Estimates, from a fitted model

ML-estimated volume per atom [Å³]
Sr3Re2O10 is 13.86
Ca2B4Co5 is 11.70
ClOs is 18.82
Ba2NdF7 is 16.62
Ca2SiBr2O3 is 18.65
NaBiO12Cl4 is 14.95
PdIr2O6 is 10.96
SrLa2O4 is 16.68
Zn2Cu5P4H2O18 is 10.83
H4Se2NCl5OF6 is 16.53
H16C4SeCl10O6 (space group P-1) is 14.27
NiCu2Cr2O6 is 10.08
CaAs2HI13 is 40.6
Ba2KReO6 is 15.86
As2BrF15 is 14.65
Sc4RhB3 is 14.38
Na2SMo2O10 is 13.62
NaAl4BiS8 is 22.2
SnMnRh is 18.56
C8H17BrN2O8Ta2 is 10.60
Hf2P2O is 18.02
LiFe0.5Co0.5P is 13.14
Sm7AuI12 is 38.0
BaNa2Zn(VO4)2 is 13.74
Rb2AgZn2H5Pd4O14 is 12.32
RbTlTe is 39.8
CoSbSe3 is 22.3
MgO2(SN)2 is 15.82
BaH5SO5F3 (space group P21/c) is 11.30
RbCu4O3 is 16.05
K4Hf2Ge3O12 is 14.78
Rh2(SeO4)3 is 13.15